Neural-network predictions for known or invented materials (not calculations).

## La4PdW3 (Pmm2)
ML-r²SCAN results
plasma frequency ωp: 2.9 eV

## Nb4CrCo4Mo3 (P1)
ML-r²SCAN results
plasma frequency ωp: 2.2 eV

## Y3CuSi3Ge2 (P-62m)
ML-r²SCAN results
plasma frequency ωp: 3.4 eV

## CaNb2F11 (Ibam)
ML-r²SCAN results
plasma frequency ωp: 0.4 eV